Surrogate-model predictions

At the ML-HSE level, N on O's site next to P on Ga's site in β-Ga2O3 [C2/m] shows an E_b (E_F = E_v + E_g/2, positive if bound) of 1.2 eV. At the ML-HSE level, Be on Hf's site next to interstitial F in monoclinic HfO2 [P21/c] shows an E_b (E_F = E_v + E_g/2, positive if bound) of 0.06 eV. At the surrogate HSE level, a missing oxygen atom complexed with a fluorine-on-oxygen substitution in rocksalt magnesium monoxide shows an E_b (F(O)⁺ + v(O)⁺ -> (F(O)–v(O))²⁺, positive if bound) of -0.42 eV. At the ML-predicted HSE level, N on O's site next to Re on Al's site in θ-Al2O3 [C2/m] shows an E_b (neutral pair from neutral constituents, positive if bound) of 2.74 eV. At the ML-estimated HSE level, a native oxygen interstitial complexed with a beryllium-on-silicon substitution in alpha-quartz silicon(IV) oxide shows an E_b (Be(Si)⁺ + Oᵢ⁺ -> (Be(Si)–Oᵢ)²⁺, positive if bound) of 2.66 eV. At the ML-estimated HSE level, lithium in an interstitial position complexed with a germanium-on-silicon substitution in 4H-carborundum shows an E_b (p-type limit, E_F = E_v, positive if bound) of 0.12 eV. At the ML-predicted HSE level, interstitial K next to interstitial O in diamond cubic Si [Fd-3m] shows an E_b (E_F = E_v + E_g/2, positive if bound) of 0.38 eV. At the ML-estimated HSE level, fluorine in an interstitial position complexed with a cadmium-on-indium substitution in indium gallium zinc oxide [P2/m] (ordered alloy structure) shows an E_b (Cd(In)⁰ + Fᵢ⁰ -> (Cd(In)–Fᵢ)⁰, positive if bound) of 0.61 eV. At the ML-HSE level, a zinc-on-indium substitution complexed with an arsenic-on-indium substitution in bixbyite diindium trioxide [Ia3̄] shows an E_b (E_F = E_v + E_g/2, positive if bound) of 1.04 eV. At the surrogate HSE level, a missing phosphorus atom complexed with an iron-on-indium substitution in zincblende indium monophosphide shows an E_b (Fe(In)⁰ + v(P)²⁺ -> (Fe(In)–v(P))²⁺, positive if bound) of 1.01 eV. At the ML-predicted HSE level, a beryllium-on-lanthanum substitution complexed with an aluminum-on-lanthanum substitution in hexagonal lanthanum sesquioxide [P3̄m1] shows an E_b (neutral pair from neutral constituents, positive if bound) of 0.29 eV. At the ML-predicted HSE level, a strontium-on-titanium substitution complexed with a molybdenum-on-titanium substitution in rutile (titanium(IV) oxide) shows an E_b (neutral pair from neutral constituents, positive if bound) of 4.15 eV. At the ML-predicted HSE level, a missing oxygen atom complexed with an antimony-on-copper substitution in cuprite (red copper oxide) shows an E_b (neutral pair from neutral constituents, positive if bound) of 0.75 eV. According to estimated HSE, manganese in an interstitial position complexed with a substitutional antimony impurity in diamond-cubic germanium [Fd3̄m] has an E_b (Sb(Ge)⁺ + Mnᵢ⁺ -> (Sb(Ge)–Mnᵢ)²⁺, positive if bound) of -0.14 eV. According to surrogate HSE, hydrogen in an interstitial position complexed with a potassium-on-hafnium substitution in zircon-type hafnium(IV) silicate has an E_b (neutral pair from neutral constituents, positive if bound) of 6.45 eV. At the estimated HSE level, a zirconium-on-tin substitution complexed with a lithium-on-tin substitution in α-tin(II) oxide shows an E_b (neutral pair from neutral constituents, positive if bound) of 0.14 eV. According to surrogate HSE, carbon in an interstitial position complexed with an indium-on-cerium substitution in ceria (ceric oxide) has an E_b (E_F = E_v + E_g/2, positive if bound) of 1.56 eV. According to ML-estimated HSE, In on Zr's site next to Si on Zr's site in monoclinic ZrO2 [P21/c] has an E_b (In(Zr)⁺ + Si(Zr)⁺ -> (In(Zr)–Si(Zr))²⁺, positive if bound) of 0.48 eV. According to ML-predicted HSE, a substitutional germanium impurity complexed with a substitutional barium impurity in carbon [Fd3̄m] has an E_b (Ba(C)⁻ + Ge(C)⁰ -> (Ba(C)–Ge(C))⁻, positive if bound) of 0.4 eV. According to ML-predicted HSE, La on Sn's site next to Ni on Sn's site in rutile SnO2 [P42/mnm] has an E_b (La(Sn)⁻ + Ni(Sn)⁰ -> (La(Sn)–Ni(Sn))⁻, positive if bound) of 0.67 eV. According to ML-estimated HSE, a nickel-on-zinc substitution complexed with an indium-on-zinc substitution in zincblende zinc monosulfide [F4̄3m] has an E_b (In(Zn)⁺ + Ni(Zn)⁻ -> (In(Zn)–Ni(Zn))⁰, positive if bound) of 0.44 eV. According to ML-HSE, a germanium-on-molybdenum substitution complexed with a chlorine-on-sulfur substitution in molybdenite (moly disulfide) [P6₃/mmc] has an E_b (neutral pair from neutral constituents, positive if bound) of 1.46 eV. According to ML-predicted HSE, Mn on Ga's site next to P on Ga's site in wurtzite GaN [P63mc] has an E_b (p-type limit, E_F = E_v, positive if bound) of -1.01 eV. At the ML-estimated HSE level, Ni on Ga's site next to Sn on In's site in CuAu-I ordered InGaAs2 [P-4m2] (an ordered alloy) shows an E_b (Ni(Ga)⁻ + Sn(In)⁺ -> (Ni(Ga)–Sn(In))⁰, positive if bound) of 0.21 eV.